- FeSeO<sub>3</sub> in #62: ML-r2SCAN+U shear modulus of elasticity 51 GPa
- CaP(10-10) (P-62m)/Bi<sub>2</sub>GeTe<sub>4</sub>(0001) (R-3m) interface: ML-r2SCAN+rVV10 with HSE06 band edges VBM of CaP relative to Bi<sub>2</sub>GeTe<sub>4</sub> 0.56 eV
- fcc gold, dilute Sn impurity: ML-r²SCAN heat of solution with respect to the pure elemental solute 0.10 eV
- manganese in #194, dilute Rh impurity: ML-r²SCAN heat of solution with respect to the pure elemental solute -0.94 eV